Estimated by a model fitted to DFT

compound, system, theory, pair binding energy (Na_i(+1) + O_i(0) → Na_i–O_i(+1)) [eV]
diamond cubic Si, Na_i-O_i complex, surrogate HSE06, 0.35